We used a machine-learned model to estimate what the named method would give for every value below; these are not calculations or measurements. Some random noise has been added.

If you need the pair binding energy for neutral pair from neutral constituents (positive means attraction) for a nearest-neighbor C_As–Cl_As pair in B3 aluminum arsenide, surrogate HSE06 gives 2.08 eV.
Within surrogate r2SCAN, the dopant segregation energy for a single Pt interstitial sitting between the rhodium silicide (FeSi type) film and the silicon(110) surface (remark: an idealized interface) comes to -2.05 eV.
For In occupying one Si site placed at the TaV₂-on-silicon(110) interface (remark: an idealized interface), the surrogate r2SCAN segregation energy (best interface site versus semiconductor bulk, negative values favour pile-up) is -1.6 eV.
As for the platinum(111)/monoclinic tungsten trioxide-type tungsten trioxide (010) interface after the addition of 5.4 atoms/nm² of Ti (remark: not checked against measurements), the relaxed work of separation with surrogate r2SCAN comes out at 1.8 J m⁻².
For tantalum(110) on B-type pentoxide-type niobium pentoxide (111) with 5.0e14 atoms/cm² of Si where the two meet (remark: not checked against measurements), surrogate r2SCAN gives the relaxed separation work (lower of the values for leaving the impurity on the film or on the substrate) as about 0.7 J m⁻².
For the S_i defect at the junction of tungsten (bcc) and germanium(100) (remark: an idealized interface), the surrogate r2SCAN solute segregation energy (energy with the dopant at its preferred interface site less that with it in the semiconductor) is about -1.84 eV.
Modelling substitutional Ga sitting between the palladium film and the silicon(111) surface (remark: an idealized interface) with surrogate r2SCAN, one finds that the segregation energy (negative when the best interface site is more stable than a site inside the semiconductor) is about -1.4 eV.
